At the ML-r2SCAN+rVV10 level, SrBiCuAs3 (space group P21/m, no. 11) (remark: without LO-TO splitting) shows a highest optical phonon frequency at Γ of 215 1/cm.

At the ML-r2SCAN+U level, vanadium trifluoride oxide (space group P21/c, no. 14) (remark: without LO-TO splitting) shows a highest optical phonon frequency at Γ of 1075 1/cm.

According to ML-r²SCAN, SrCdSbF (space group P4/nmm, no. 129) (remark: without LO-TO splitting) has a highest optical phonon frequency at Γ of 244 1/cm.

According to ML-r2SCAN+U, double perovskite bismuth nickel manganese oxide (space group P21/c, no. 14) (remark: without LO-TO splitting) has a highest optical phonon frequency at Γ of 611 1/cm.

According to ML-r²SCAN, InSnF7 (space group P21, no. 4) (remark: without LO-TO splitting) has a highest optical phonon frequency at Γ of 671 1/cm.

At the ML-r²SCAN level, Na5AlS4 (space group P21/m) (remark: without LO-TO splitting) shows a highest optical phonon frequency at Γ of 452 1/cm.

At the ML-r2SCAN+U level, SrCa2Fe(PO4)3 (space group Imma, no. 74) (remark: without LO-TO splitting) shows a highest optical phonon frequency at Γ of 1167 1/cm.

At the ML-r2SCAN+U level, CaSc2VO6 (space group P1, no. 1) (remark: without LO-TO splitting) shows a highest optical phonon frequency at Γ of 703 1/cm.

According to ML-r²SCAN, Zr3SbN (space group Cmcm, no. 63) (remark: without LO-TO splitting) has a highest optical phonon frequency at Γ of 514 1/cm.

At the ML-r2SCAN+rVV10 level, SnPS3F (space group P21/c, no. 14) (remark: without LO-TO splitting) shows a highest optical phonon frequency at Γ of 721 1/cm.

At the ML-r2SCANh level, Na2GeS3 (space group Cc, no. 9) (remark: without LO-TO splitting) shows a highest optical phonon frequency at Γ of 433 1/cm.

At the ML-r²SCAN level, Lu2Cu(SeO4)2(WO3)2 (space group P-1, no. 2) (remark: without LO-TO splitting) shows a highest optical phonon frequency at Γ of 982 1/cm.

At the ML-r2SCAN+rVV10 level, SiTiSe4 (space group Cmm2, no. 35) (remark: without LO-TO splitting) shows a highest optical phonon frequency at Γ of 466 1/cm.

According to ML-r²SCAN, La6Th3V2Hg3Pb3O26 (space group P-1, no. 2) (remark: without LO-TO splitting) has a highest optical phonon frequency at Γ of 801 1/cm.

According to ML-PBEsol+U, BaCrF6 (space group R-3, no. 148) (remark: without LO-TO splitting) has a highest optical phonon frequency at Γ of 616 1/cm.

According to ML-r2SCAN0, plumbous oxide (space group Pmn21, no. 31) (remark: without LO-TO splitting) has a highest optical phonon frequency at Γ of 457 1/cm.

According to ML-r2SCAN+rVV10, Cd3S10O28F10 (space group P-3) (remark: without LO-TO splitting) has a highest optical phonon frequency at Γ of 1330 1/cm.

According to ML-r2SCAN+rVV10, AgIn2SbSe2 (space group I-4m2, no. 119) (remark: without LO-TO splitting) has a highest optical phonon frequency at Γ of 196 1/cm.

At the ML-r²SCAN level, BiCu2RuO6 (space group C2/c, no. 15) (remark: without LO-TO splitting) shows a highest optical phonon frequency at Γ of 683 1/cm.

At the ML-r2SCAN+rVV10 level, PdGeS3 (space group Cmce, no. 64) (remark: without LO-TO splitting) shows a highest optical phonon frequency at Γ of 429 1/cm.

According to ML-r2SCAN+rVV10, Sr2GeAs4 (space group I-42d, no. 122) (remark: without LO-TO splitting) has a highest optical phonon frequency at Γ of 260 1/cm.

According to ML-r²SCAN, La3V2O8(AsO4) (space group C2/c, no. 15) (remark: without LO-TO splitting) has a highest optical phonon frequency at Γ of 935 1/cm.

At the ML-r²SCAN level, Zr3Al4Sn2 (space group C2/c, no. 15) (remark: without LO-TO splitting) shows a highest optical phonon frequency at Γ of 349 1/cm.

According to ML-PBEsol+U, ordered K0.5Rb0.5SO2 (space group C2/m, no. 12) (remark: without LO-TO splitting) has a highest optical phonon frequency at Γ of 1106 1/cm.